Rough figures, taken from calculations and perturbed at random

Q: What does approximate HSE06 give for an extra H atom between lattice sites as a nearest neighbour of a vacant Zr site in Hf0.5Zr0.5O2 in hafnia's polar orthorhombic form, with Hf and Zr in alternate (001) planes (remark: the host may rearrange around v_Zr–H_i(0); v_Zr(0) can rearrange into a lower defect; the host may rearrange around v_Zr(0); v_Zr can rearrange into a lower defect)?
A: The E_B (neutral) is 5.27 eV.

Q: What does approximate HSE06 give for a single F atom replacing O and H at an interstitial site side by side in rhombohedral LaAlO3 (R-3c)?
A: The binding energy of the +2 complex is 0 eV.

Q: What does approximate HSE06 give for Al in place of one Si atom paired with a H atom at an interstitial site in 3C-SiC?
A: The binding energy for E_F pinned at mid-gap is 1.03 eV.

Task: estimate the approximate HSE06 result for a nearest-neighbor pair of the In vacancy and Sn in place of one In atom in CuAu-I ordered InGaAs2 (P-4m2) (an ordered alloy) (remark: Sn_In–v_In can rearrange into a lower defect; v_In can rearrange into a lower defect).
Answer: pair binding energy for a Fermi level at the conduction band's bottom 0.38 eV

Q: What does approximate HSE06 give for the nearest-neighbour configuration of a single C interstitial and Be occupying one C site in C (Fd-3m) (remark: Be_C–C_i(+2) has rearranged away from the named sites)?
A: The defect-pair binding energy for Be_C(+1) + C_i(+1) → Be_C–C_i(+2) is 10.38 eV.

Task: estimate the approximate HSE06 result for As on N's site next to C on N's site in wurtzite GaN.
Answer: binding energy of the complex formed via As_N(+1) + C_N(0) → As_N–C_N(+1) 1.3 eV

Q: What does approximate HSE06 give for the Si_Al-V_N pair in w-AlN (remark: Si_Al–v_N(+4) may not be converged)?
A: The binding energy for E_F pinned at the valence band's top is -1.64 eV.

Task: estimate the approximate HSE06 result for the O monovacancy in the first coordination shell of the H interstitial in A-La2O3.
Answer: binding energy (attraction positive) for v_O(-2) + H_i(-1) → v_O–H_i(-3) 0.09 eV

Task: estimate the approximate HSE06 result for the N_O-N_O pair in α-quartz SiO2.
Answer: binding energy of the complex formed via N_O(-1) + N_O(0) → N_O–N_O(-1) 0.53 eV

Q: What does approximate HSE06 give for silicon substituting for hafnium beside calcium replacing a hafnium atom in monoclinic HfO2 (remark: the host may rearrange around Ca_Hf–Si_Hf(0); the host may rearrange around Ca_Hf(0))?
A: The neutral-state association energy is 1.64 eV.

Task: estimate the approximate HSE06 result for C on O's site next to S on O's site in β-Ga2O3 (remark: C_O–S_O(+4) may not be converged; the host may rearrange around C_O–S_O(+4)).
Answer: complex binding energy, C_O(+4) + S_O(0) → C_O–S_O(+4) -0.7 eV

Q: What does approximate HSE06 give for Ca on Zr's site next to Mg on Zr's site in monoclinic ZrO2 (remark: the host may rearrange around Ca_Zr–Mg_Zr(-1))?
A: The binding energy (positive if they attract) (Ca_Zr(-1) + Mg_Zr(0) → Ca_Zr–Mg_Zr(-1)) is 1 eV.